Surrogate-model predictions

ML-r²SCAN+rVV10 run on cubic TbHg (110) on top of tetragonal ZnF₂ (110) (remark: this method failed a lab check: work of separation) finished: work of separation = 2 J/m²
ML-r²SCAN+rVV10 run on orthorhombic Ti₃B₄ (001) on top of orthorhombic BiInO₃ (100) (remark: this method failed a lab check: work of separation) finished: work of separation = 3 J/m²